Surrogate-model predictions

ML-HSE06 run on 4H-SiC, Pd–Sb complex (PdSi–SbSi) finished: E_b (Pd_Si′ + Sb_Si^• → (Pd_Si-Sb_Si)^×, > 0 is attractive) = 0.38 eV
ML-predicted HSE06 run on wurtzite GaN [P63mc], interstitial Li next to interstitial N finished: E_b (Li_i^• + N_i′ → (Li_i-N_i)^×, > 0 is attractive) = 1.4 eV
estimated HSE06 run on sapphire (Al2O3), Br–O complex (Br_O–O_i) (remark: shallow levels aren't counted) finished: transition level (+1/-1) above E_v = 3.68 eV
ML-predicted HSE06 run on monoclinic HfO2 [P21/c], Br on O's site next to interstitial N finished: E_b (Br_O^• + N_i′ → (Br_O-N_i)^×, > 0 is attractive) = 0.51 eV
ML-estimated HSE06 run on diamond cubic Si [Fd-3m, No. 227], Ag–B complex (AgSi–BSi) (remark: shallow levels aren't counted) finished: acceptor level (0/-1) above E_v = 0.54 eV
ML-estimated HSE06 run on zinc-blende BN, C–Mg complex (CN–MgB) finished: E_b (neutral pair from neutral constituents, > 0 is attractive) = 1.14 eV